Learned estimates of DFT results for materials that may not exist.

When ScNi3Ga2 (P6/mmm) is calculated with ML-r²SCAN, the inverse volume compressibility is 148 GPa.
When Sc5HfCu6 (Immm) is calculated with ML-r²SCAN, the unscreened Drude plasma energy is 4.2 eV.
When the Sr-Fe-Ir compound SrFeIr9 (P63/mmc) is calculated with ML-r²SCAN, the transverse elastic wave velocity vt is 2.4 km/s.
When the sodium calcium plutonium oxide NaCa2PuO6 (P21/c) is calculated with ML-r2SCAN shifted to the HSE06 gap, the refractive index n (λ = 589 nm) is 2.1.
We ran ML-r2SCAN+rVV10 on the calcium tin telluride Ca2SnTe3 (P-3m1) and found that its calculated density is 5.0 g cm⁻³.
We ran ML-r2SCAN+U on the zinc indium chromium fluoride ZnIn2CrF6 (I4/mmm) and found that its d ln M/d ln V is 0.0.
We ran ML-r²SCAN on the Nb-Rh-Ir compound Nb3RhIr2 (P4/mmm) and found that its interband contribution to ε2 at 3 eV is 24.
We ran ML-r²SCAN on Sc4Ge3N (Cmmm) and found that its Debye temperature TD is 448 K.